Properties predicted by machine learning for real and hypothetical materials (not calculations)

Task: estimate the ML-r²SCAN result for PtCu(SO4)2 (C2/m).
Answer: volume 12.5 Å³/atom

Task: estimate the ML-r²SCAN result for Hf3ThZr6C2N16 (Pnma) (at 300 K).
Answer: lattice thermal conductivity (c) 2.27 W/(m K)

Task: estimate the ML-r²SCAN result for Co3IrPt4 (P-3m1).
Answer: reflectance (550 nm) 70.1 %

Task: estimate the ML-r²SCAN result for Hf3Sc3Co3CuIr2 (P4/nmm).
Answer: interband ε2 (0.75 eV) 31.1

Q: What does ML-r²SCAN give for PtPd3Co4 (P2/m)?
A: The elastic constant (C33) is 302 GPa.

Q: What does ML-r²SCAN give for a (131)-oriented surface of Sr5CuO6 (C2/m)?
A: The predicted gap at face is 0.83 eV.

Task: estimate the ML-r2SCAN+rVV10 and r2SCAN result for AlSiAsSe (P3m1).
Answer: largest longitudinal d 2.2 pC/N

Q: What does ML-r2SCANh give for Al15Y16AsO48 (R3)?
A: The volume is 10.5 Å³/atom.

Task: estimate the ML-r²SCAN result for CaZr2O3 (Immm).
Answer: resistivity times mean free path along worst axis 78 ×10⁻¹⁶ Ω m²

Task: estimate the ML-r²SCAN result for In3Ga11 (Immm).
Answer: interband ε2 (0.5 eV) 229

Task: estimate the ML-r2SCAN+rVV10 result for SnSb4Se6S (P-3m1).
Answer: Young's modulus 55 GPa

Q: What does ML-r2SCAN+rVV10 give for Cu3Sn3Hg6Bi2Te15 (Cm)?
A: The cohesive energy is 2.60 eV/atom.

Q: What does ML-r²SCAN give for TiSnO4 (C2/c) (at 300 K)?
A: The lattice thermal conductivity in 100 nm grains is 5.0 W/(m K).

Task: estimate the ML-r2SCAN+rVV10 result for a film of cubic V3Sn (100) on SiC (110) (F-43m).
Answer: interface dipole -1.35 eV

Task: estimate the ML-r2SCAN+rVV10 result for CaSc3Y3Se8 (R-3m).
Answer: reflectance (633 nm) 9.6 %

Task: estimate the ML-r2SCAN+rVV10 result for GeTe2S (Fmmm).
Answer: width of hyperbolic range 0.331 eV